Learned estimates of DFT results for possibly hypothetical materials (not simulated directly)

compound; symmetry; method; conduction-band effective mass [mₑ]
orthorhombic AgLuPbSe₃; No. 63; ML-r2SCAN meta-GGA; 0.48
triclinic AgCuUK₂Se₄; No. 1; ML-r2SCAN+rVV10; 7.8